Estimated by a model fitted to DFT

A molybdenum-for-aluminum substitution adjacent to a cobalt interstitial defect in sapphire (aluminum oxide) was studied in estimated HSE06 hybrid DFT (remark: shallow levels aren't counted), where its transition level above valence band (-2/-3) equals 7.82 eV.